Estimated by a model fitted to DFT

P6/mmm ThNi2(10-11) on Fm-3m TiN(100) by estimated r2SCAN+rVV10 → work of separation W_sep 1.9 J/m²
Cu₂CdSnS₄(001)/CuBr(100) interface by estimated r2SCAN+rVV10 → work of separation W_sep 0.84 J/m²
Mo₂B(001)/Hf(0001) interface by estimated r2SCAN+rVV10 → work of separation W_sep 4.97 J/m²
P63/m Nb3Se4(10-10) on P4/mmm MnIr(110) by estimated r2SCAN+rVV10 → work of separation W_sep 2.1 J/m²
hexagonal La(0001)/Ba₂MgWO₆(111) interface by estimated r2SCAN+rVV10 (remark: this method failed a lab check: work of separation) → work of separation W_sep 1.75 J/m²
bcc W(110)/Tm(0001) interface by estimated r2SCAN+rVV10 → work of separation W_sep 3.71 J/m²
ZrGe₂(010)/CaF₂(110) interface by estimated r2SCAN+rVV10 (remark: this method failed a lab check: work of separation) → work of separation W_sep 0.94 J/m²
Pnma Sr2Ge(001) on P-3m1 Pr2O2S(01-11) by estimated r2SCAN+rVV10 → work of separation W_sep 0.67 J/m²
NbP(001)/NdSe(100) interface by estimated r2SCAN+rVV10 → work of separation W_sep 2.3 J/m²
hexagonal NbN(101̄0)/PdCu₃(110) interface by estimated r2SCAN+rVV10 → work of separation W_sep 2.1 J/m²
RuSi(110)/BeTe(110) interface by estimated r2SCAN+rVV10 → work of separation W_sep 1.29 J/m²
Ag₂SO₄(001)/SrBiO₃(011) interface by estimated r2SCAN+rVV10 → work of separation W_sep 1.12 J/m²